We used a machine-learned model to estimate what the named method would give for every value below; these are not calculations or measurements. Some random noise has been added.

The ML-HSE06 functional places the pair binding energy for germanium containing the Mg_Ge substitutional defect and Pd at a site normally held by Ge as nearest neighbours (remark: all defects neutral) at 1.5 eV.
Result for SiGe with P at a site normally held by Si sitting right next to interstitial Au, ML-HSE06 level, neutral-pair binding energy: 0.8 eV.
Next is the first-neighbour pair formed by substitutional Mo on the Si site and a single Br atom replacing Si in Si (Fd-3m), where ML-HSE06 puts the neutral complex binding energy at about 1.74 eV.
ML-HSE06 puts the association energy (energy released on pairing, with all species neutral) for a defect pair in silicon with Al on a host lattice site next to substitutional vanadium at 1.08 eV.
The ML-HSE06 prediction for the incremental interstitial binding energy of one Mo atom in an interstitial position attached to the Bi4V cluster in germanium (remark: all defects neutral) is 0.6 eV.
Going by ML-HSE06, the neutral binding energy (referenced to the two isolated neutral defects, positive if pairing is favoured) for the 1NN complex of Cu substituting for Si with Sb at a site normally held by Si in SiGe, ordered as zinc blende (the real alloy is random) should be 1.2 eV.
[ML-HSE06] The binding energy (separated minus paired, all defects neutral) for the first-neighbour pair formed by interstitial Mo and a substitutional F atom in germanium is about 2.6 eV.
According to ML-HSE06, the pairwise binding energy for Sb at a site normally held by Ge immediately neighbouring a single N interstitial in SiGe (F-43m) (remark: all defects neutral) equals 0.95 eV.
The ML-HSE06 data give the binding energy of the added interstitial for germanium containing the F interstitial attached to a cluster of two B substituted next to a vacancy (remark: all defects neutral) as 3.2 eV.
The defect binding energy (pair and separate parts all uncharged, positive means bound) that ML-HSE06 assigns to the nearest-neighbour pair of an interstitial N atom and substitutional Y in Ge is 2.1 eV.
Based on ML-HSE06, the trap binding energy (last interstitial only, all species neutral, positive if trapped) for an extra Ru atom between lattice sites trapped by the ZnV complex in Si is estimated at about 3.6 eV.
